Mg4PoSe3 (C2/m) | ML-HSE06 | estimated band gap E$_g$: 1.41 eV
La$_2$Se$_4$Sr (P$\bar{1}$) | ML-HSE06 | estimated band gap E$_g$: 2.42 eV
YBi3S4O4 (Cm) | ML-r2SCAN | electron effective mass: 0.41 m_0
fcc Cu(111)/stannite Cu$_2$CdSnTe$_4$(001) junction | ML-r2SCAN+rVV10 (remark: this method failed a lab check) | W$_{sep}$: 1.27 J/m²
CuNa$_2$O$_2$ (Cmc2$_1$) | ML-r2SCAN | high-frequency dielectric constant ε$_∞$ (r2SCAN): 3.92
MgMo$_2$N$_{16}$Si$_8$Ta$_2$ (Cmcm), (001) surface plane | an ML model of the study of adsorption in HSE06 (starting from r2SCAN's structures) | HSE06 adsorption energy of O: 1.91 eV
VSb$_2$ deposited on AlGaN$_2$(000$\bar{1}$) | ML-r2SCAN | specific interfacial energy: 1.68 J/m²
non-crystalline Te$_{37}$Sb$_{33}$Ge$_{15}$Se$_9$As$_6$ | ML-r2SCAN+D3 (remark: a learned potential made the glass) | formation energy per atom (ΔE$_f$): 0.02 eV per atom